Learned estimates of DFT results for known or invented materials.

When PmTh2Pd in Cmcm is calculated with ML-r²SCAN, the imaginary dielectric function ε_2 (interband only) at 1 eV is 52.7.